Surrogate-model predictions

formula & method & remark & work of separation [J/m²] \\
\hline
P63/mmc Zr2InN(0001) on P63/mcm Ti5Si3(10-10) & ML-predicted r2SCAN+rVV10 & - & 4.03 \\
BiOF(001) [P4/nmm]/GeSe(001) [Pnma] & ML-predicted r2SCAN+rVV10 & - & 0.19 \\
Im-3m V(110) on Fm-3m InTe(110) & ML-predicted r2SCAN+rVV10 & - & 2.36 \\
Ta(110) [Im$\bar{3}$m]/Cr(100) [Im$\bar{3}$m] & ML-predicted r2SCAN+rVV10 & - & 3.55 \\
HoHg(110) [Pm$\bar{3}$m]/TaN(100) [Fm$\bar{3}$m] & ML-predicted r2SCAN+rVV10 & - & 2.25 \\
Ti$_{3}$Al(0001) [P6$_{3}$/mmc]/ScAlN$_{2}$(100) [Pmc2$_{1}$] [wurtzite (11-20)] & ML-predicted r2SCAN+rVV10 & this method failed a lab check: work of separation & 3.17 \\
CaS(100) [Fm$\bar{3}$m]/MnF$_{2}$(100) [P4$_{2}$/mnm] & ML-predicted r2SCAN+rVV10 & - & 0.62 \\
P4/mmm NbRu(111) on P4/mmm FePd(101) & ML-predicted r2SCAN+rVV10 & - & 3.93 \\